formula  symmetry  system  theory  remark  result
V$_3$Co on a-HfO$_2$  -  -  ML-r²SCAN  a learned potential made the glass  unrelaxed work of separation 3.23 J/m²
Fe$_{44}$Ta$_{29}$Co$_{23}$C$_4$ metallic glass  -  -  ML-r²SCAN  a learned potential made the glass; the modulus is about 15% above a fully relaxed glass's  Young's modulus 158 GPa
CoPt(001) on a tetragonal BaTiO$_3$(100) substrate  -  -  ML-r²SCAN+rVV10  this method failed a lab check  work of separation 2.28 J/m²
MnPt on a-SiO$_2$  -  -  ML-r²SCAN  a learned potential made the glass; this method failed a lab check  effective work function 4.62 eV
cubic ordered ZnSe$_{0.25}$S$_{0.75}$  P$\bar{4}$3m, #215  Zn-site Al ($\mathrm{Al_{Zn}}$)  ML-HSE06  further charges may be stable  transition level above valence band (+1/0) 3.01 eV
KTaH6  Fm-3m  -  ML-r²SCAN  -  hole mass 1.01 m_e
Sr in an hcp Co matrix (T = 650 K)  -  -  ML-r²SCAN  -  free energy of segregation to grain boundaries -1.86 eV
trigonal Ti$_2$Se$_3$  P$\bar{3}$1c, #163  (11$\bar{2}$0)-oriented surface  ML-r²SCAN  -  surface energy 0.67 J/m2
triclinic Ga$_{27}$As$_{26}$N  P1, #1  -  ML-r²SCAN+D4  -  estimated band gap 0.60 eV
InSb31O48  P1  -  ML-r²SCAN  -  mean electron mass 2.73 m_e
a-H$_7$N$_{24}$Si$_{69}$ (density 2.383 g/cm³)  -  -  ML-r²SCAN  a learned potential made the glass  static dielectric constant 13.7
a-SiO$_2$–Ga$_2$O$_3$–Al$_2$O$_3$ (77.3 mol% SiO$_2$, 18.4 mol% Ga$_2$O$_3$, 4.3 mol% Al$_2$O$_3$)  -  -  ML-r²SCAN  a learned potential made the glass  static dielectric constant 5.44
Mg3TiPd4  P4/mmm  -  ML-r²SCAN  -  plasma frequency 4.68 eV
monoclinic KSrVO$_4$ (potassium strontium vanadate)  P2$_1$/m, #11  -  ML-r²SCAN  -  estimated band gap 4.52 eV
CsK7Rb7NaGe8Cl48  P3m1  -  ML-r²SCAN  -  hole mass 6.3 m_e
hexagonal ScCo$_9$Ge$_6$  P$\bar{6}$m2, #187  -  ML-r²SCAN, quasi-harmonic to first order  -  mean linear thermal expansion at 300 K by r2SCAN 12.4 10⁻⁶/K